Estimated by a model fitted to DFT

ML-predicted r2SCAN+rVV10 gives the PtSn2(111) (Fm-3m)/tungsten(100) (Im-3m) interface a work per unit area to separate the interface into two free surfaces of 2.91 J m-2. ML-predicted r2SCAN+rVV10 gives the LaRh(010) (Cmcm)/zirconia(100) (P42/nmc) interface (remark: this method failed a lab check: work of separation) a work per unit area to separate the interface into two free surfaces of 1.38 J m-2. ML-predicted r2SCAN+rVV10 gives the Ti3B4(001) (Immm)/barium telluride (100) (Fm-3m) interface (remark: this method failed a lab check: work of separation) a work per unit area to separate the interface into two free surfaces of 0.91 J m-2. ML-predicted r2SCAN+rVV10 gives the ZrNi3(10-10) (P63/mmc)/SrTl(110) (Pm-3m) interface a work per unit area to separate the interface into two free surfaces of 2.46 J m-2. ML-predicted r2SCAN+rVV10 predicts that the Ti2GaC(0001) (P63/mmc)/gallium nitride (10-10) (P63mc) interface (remark: this method failed a lab check: work of separation) has a work per unit area to separate the interface into two free surfaces of 4.04 J m-2. ML-predicted r2SCAN+rVV10 predicts that the ruthenium(10-11) (P63/mmc)/Ca3BiN(110) (Pm-3m) interface (remark: this method failed a lab check: work of separation) has a work per unit area to separate the interface into two free surfaces of 1.69 J m-2. ML-predicted r2SCAN+rVV10 predicts that the zirconium(10-11) (P63/mmc)/calcium hydride chloride (001) (P4/nmm) interface (remark: this method failed a lab check: work of separation) has a work per unit area to separate the interface into two free surfaces of 0.57 J m-2. ML-predicted r2SCAN+rVV10 gives Pnma ZrGe(001) on P63/mmc Cr2AlC(0001) a work per unit area to separate the interface into two free surfaces of 3.66 J m-2. ML-predicted r2SCAN+rVV10 predicts that the cobalt(111) (Fm-3m)/magnesium titanate (0001) (R-3) interface (remark: this method failed a lab check: work of separation) has a work per unit area to separate the interface into two free surfaces of 0.82 J m-2. ML-predicted r2SCAN+rVV10 predicts that the copper(100) (Fm-3m)/gold(I) bromide (001) (P42/ncm) interface (remark: this method failed a lab check: work of separation) has a work per unit area to separate the interface into two free surfaces of 0.64 J m-2. ML-predicted r2SCAN+rVV10 gives Fm-3m ScSe(100) on P6/mmm SrPd5(10-10) a work per unit area to separate the interface into two free surfaces of 2.83 J m-2. ML-predicted r2SCAN+rVV10 predicts that the nickel(111) (Fm-3m)/barium selenide (100) (Fm-3m) interface (remark: this method failed a lab check: work of separation) has a work per unit area to separate the interface into two free surfaces of 1.05 J m-2. ML-predicted r2SCAN+rVV10 gives the boron arsenide (111)A (F-43m)/germanium(111) (Fd-3m) interface a work per unit area to separate the interface into two free surfaces of 2.09 J m-2. ML-predicted r2SCAN+rVV10 predicts that the FeNi3(100) (Pm-3m)/cadmium(0001) (P63/mmc) interface has a work per unit area to separate the interface into two free surfaces of 2.67 J m-2. ML-predicted r2SCAN+rVV10 gives Fm-3m Ca(100) on P4/nmm BaHCl(001) (remark: this method failed a lab check: work of separation) a work per unit area to separate the interface into two free surfaces of 0.27 J m-2. ML-predicted r2SCAN+rVV10 predicts that the NiMnSb(111) (F-43m)/SrPd5(10-10) (P6/mmm) interface has a work per unit area to separate the interface into two free surfaces of 3.92 J m-2. ML-predicted r2SCAN+rVV10 predicts that the interface between AgMg(110) and zirconium monosilicide (111) (remark: this method has passed no lab check, and failed one on pairs that react) has a reversible work per unit area to separate the interface into two free surfaces of 2.08 J m-2. ML-predicted r2SCAN+rVV10 predicts that the TbHg(100) (Pm-3m)/hafnium monosilicide (210) (Pnma) interface has a work per unit area to separate the interface into two free surfaces of 2.67 J m-2. ML-predicted r2SCAN+rVV10 predicts that I41/amd Mo2N(100) on P63/mmc Li3P(10-10) (remark: this method failed a lab check: work of separation) has a work per unit area to separate the interface into two free surfaces of 1.22 J m-2. ML-predicted r2SCAN+rVV10 gives the HfRu(111) (Pm-3m)/aluminum phosphide (111)A (F-43m) interface (remark: this method failed a lab check: work of separation) a work per unit area to separate the interface into two free surfaces of 3.6 J m-2. ML-predicted r2SCAN+rVV10 gives the SrPd5(11-21) (P6/mmm)/rhodium trifluoride (01-12) (R-3c) interface (remark: this method failed a lab check: work of separation) a work per unit area to separate the interface into two free surfaces of 2.12 J m-2. ML-predicted r2SCAN+rVV10 predicts that the barium molybdate (001) (I41/a)/strontium zirconate (110) (Pm-3m) interface has a work per unit area to separate the interface into two free surfaces of 1.03 J m-2. ML-predicted r2SCAN+rVV10 gives the dysprosium(10-10) (P63/mmc)/sodium sulfide (111) (Fm-3m) interface (remark: this method failed a lab check: work of separation) a work per unit area to separate the interface into two free surfaces of 0.66 J m-2. ML-predicted r2SCAN+rVV10 predicts that the molybdenum disulfide (0001) (P63/mmc)/thallium indium ditelluride (110) (I4/mcm) interface has a work per unit area to separate the interface into two free surfaces of 0.26 J m-2.